Values estimated by a neural network for materials that may not exist:

When LiLuS<sub>2</sub> (R-3m) (at T = 300 K) is calculated with ML-DFT (r2SCAN), the tunnelling percent of conductivity is 5.
We ran ML-DFT (r2SCAN) on CsNi<sub>6</sub>Sb<sub>9</sub>Te<sub>2</sub> (P-3) and found that its magnetisation is 0.02 T.